Approximate values: calculated results with some random noise added.

The value we adopt for the approximate r²SCAN grain boundary segregation free energy of Al in Rh at 500 K is about -0.15 eV.
The short answer is that the approximate r²SCAN work per unit area to separate the interface without relaxation for largely disordered BeW on an a-Al2O3 substrate, with 7 interfacial O atoms per nm² (remark: a learned potential made the glass) is 1.6 J/m^2.
With the approximate r2SCAN+rVV10 functional, the energy per unit area to separate the interface into unrelaxed slabs for the ZrC(100)–ML phosphorene interface works out to 0.8 J/m^2.
As for Ga0.125In0.875As/InP0.9375As0.0625 on InP(001), the barrier height for holes going from In0.875Ga0.125As to InAs0.0625P0.9375 with approximate HSE06 + spin-orbit coupling comes out at about 0.5 eV.
Here the barrier height for holes going from MoTe2 to MoSeS for MoSeS/MoTe2 bilayer (remark: this method failed a lab check: barrier for holes) is given by approximate r2SCAN+rVV10 with HSE06 band edges as 1.03 eV.
